Estimates, from a fitted model

Columns: ML-estimated S-wave velocity [km s⁻¹]; ML-estimated thermal conductivity [W m⁻¹ K⁻¹]; ML-estimated Young's modulus E [GPa]
Ni$_{4}$Sb$_{9.58}$Sn$_{2.42}$ 2.31 18.2 104
Ni$_{0.92}$Pt$_{0.08}$ 2.90 120 223
Ca2.97Mg0.03Fe1.92Al0.08Si3O12 4.83 7.2 220
Ge1 Lu6 Se5 2.16 11.7 106
Sr$_{0.92}$Co$_{4}$Sb$_{3.99}$Si$_{8.01}$ 3.50 8.7 176
Ca$_{3}$P$_{0.03}$Sb$_{1.97}$ 2.48 1.47 54
Sn3 Ta5 2.14 6.6 165
Ge1 Sc1 Y2 [P6$_{3}$/mmc] 2.87 4.88 97